README: all listed values are machine-learned estimates of what the stated method would give and should not be cited as calculations or measurements. Some random noise has been added.

Turning to one Te atom in place of a host O atom adjacent to the Cr_i defect in rock-salt MgO (remark: all defects neutral), the ML-HSE06 binding energy amounts to 1.0 eV.
In ML-HSE06, the pairwise binding energy associated with the nearest-neighbour pair of Bi at a site normally held by O and F on the O sublattice in SnO2 (P42/mnm) (remark: all defects neutral) is 0.4 eV.
The ML-HSE06 prediction for the binding energy (energy released when two neutral defects form a neutral pair) of H at a site normally held by O adjacent to P on the Si sublattice in Si2N2O is 2.9 eV.
Entry for the nearest-neighbour configuration of one Zr atom in an interstitial position and a vacancy left by a missing O atom in SnO2 (P42/mnm): ML-HSE06 neutral binding energy (referenced to the two isolated neutral defects, positive if pairing is favoured) = about 0.57 eV.
Within ML-HSE06, the association energy (energy released on pairing, with all species neutral) for Zn on the Ce sublattice and Pt at an interstitial site side by side in CeO2 comes to 5.9 eV.
